Surrogate-model predictions

According to ML-predicted HSE06, the As_Si-Mg_Si pair in 4H-SiC has a binding energy of the neutral pair of 3 eV. According to ML-predicted HSE06, the Cl_i defect with the Zn-on-Al substitution as its nearest neighbour in sapphire (Al2O3) has an energy lowering upon pairing, Zn_Al(-1) + Cl_i(+1) → Zn_Al–Cl_i(0) of 0.96 eV. According to ML-estimated HSE06, As on Si's site next to interstitial vanadium (V, which isn't a vacancy) in diamond cubic Si (Fd-3m) has a pairing energy (positive = bound) for As_Si⁺ + vanadiumᵢ⁺ ⇌ (As_Si–vanadiumᵢ)²⁺ of -0.27 eV. According to ML-predicted HSE06, the Zr_In-Na_i complex in bixbyite In2O3 has a binding energy (positive if they attract) (between neutral defects) of -0.33 eV. According to ML-predicted HSE06, Mg occupying one Ga site directly beside substitutional Cu on the Ga site in zinc-blende GaAs has a binding energy of the complex formed via Cu_Ga(-1) + Mg_Ga(-1) → Cu_Ga–Mg_Ga(-2) of -0.18 eV. According to ML-estimated HSE06, a nearest-neighbor pair of Cu on the Ge site and Cl replacing a Ge atom in diamond-cubic Ge (Fd-3m) has a binding energy (positive if they attract) (Cl_Ge(+1) + Cu_Ge(-1) → Cl_Ge–Cu_Ge(0)) of 2.55 eV. At the ML-HSE06 level, the nearest-neighbour configuration of a single Sr atom replacing Hf and the Br-on-O substitution in monoclinic HfO2 (P21/c) shows a complex binding energy, Br_O(0) + Sr_Hf(-2) → Br_O–Sr_Hf(-2) of 0.84 eV. According to surrogate HSE06, Cd on Ga's site next to interstitial K in wurtzite GaN has a neutral complex dissociation energy of 3.37 eV. At the ML-predicted HSE06 level, a Te_F substitution beside S replacing a F atom in fluorite CaF2 shows a binding energy of the pair in charge state -1 of 1.51 eV. At the ML-predicted HSE06 level, the C_Al-Zn_Al pair in wurtzite AlN (P63mc) shows a complex binding energy, C_Al(-3) + Zn_Al(-1) → C_Al–Zn_Al(-4) of -0.96 eV. According to ML-estimated HSE06, the 1NN complex of B occupying one Ge site with one P atom in place of a host Si atom in SiGe, ordered as zinc blende (the real alloy is random) has a binding energy (positive if they attract) (B_Ge(-1) + P_Si(+1) → B_Ge–P_Si(0)) of 0.23 eV. According to ML-estimated HSE06, Na on the B sublattice with F substituting for As as its nearest neighbour in cubic BAs has a binding energy for F_As(+1) + Na_B(-1) → F_As–Na_B(0) of 3.77 eV. According to ML-estimated HSE06, the first-neighbour pair formed by the O_S substitutional defect and one As atom in place of a host Mo atom in 2H-MoS2 (P63/mmc) has a Fermi-level-dependent binding energy at the conduction band's bottom of 0.22 eV. At the ML-HSE06 level, F on P's site next to Re on In's site in zinc-blende InP shows a binding energy of the complex formed via F_P(+1) + Re_In(+1) → F_P–Re_In(+2) of 0.63 eV. According to ML-estimated HSE06, Cu in place of one Ga atom next to Zr at a Ga site in β-Ga2O3 has a binding energy (Fermi level at mid-gap) of 0.59 eV. At the surrogate HSE06 level, the Al_Hf substitutional defect adjacent to a single Li interstitial in HfZrO4 (Pc) (an ordered alloy) shows a binding energy for all-neutral constituents of 5.14 eV. At the surrogate HSE06 level, the As_W-P_Se pair in bulk 2H-WSe2 shows an energy gain upon As_W(-1) + P_Se(-1) → As_W–P_Se(-2) of -0.46 eV. According to ML-estimated HSE06, Al substituting for Ga with one Y atom in place of a host In atom as its nearest neighbour in InGaZnO4 (P2/m) (an ordered alloy) has an energy lowering upon pairing, Al_Ga(0) + Y_In(+1) → Al_Ga–Y_In(+1) of 0.03 eV. According to surrogate HSE06, substitutional Li on the Si sublattice beside Ge substituting for Si in β-Si3N4 has a charge-conserving binding energy for Ge_Si(-2) + Li_Si(-3) → Ge_Si–Li_Si(-5) of -2.01 eV. According to estimated HSE06, a single As atom replacing O directly beside one Mg atom in place of a host Zr atom in monoclinic ZrO2 (P21/c) has a binding energy when E_F lies at the host's own trapped hole's level of 1.82 eV. At the ML-estimated HSE06 level, interstitial Cl and the Ga_Y substitutional defect side by side in bixbyite Y2O3 shows a binding energy (attraction positive) for Ga_Y(0) + Cl_i(+1) → Ga_Y–Cl_i(+1) of 0.84 eV. According to surrogate HSE06, the S_O-Fe_i complex in hafnon, HfSiO4 has an energy gain upon S_O(0) + Fe_i(+3) → S_O–Fe_i(+3) of 0.81 eV.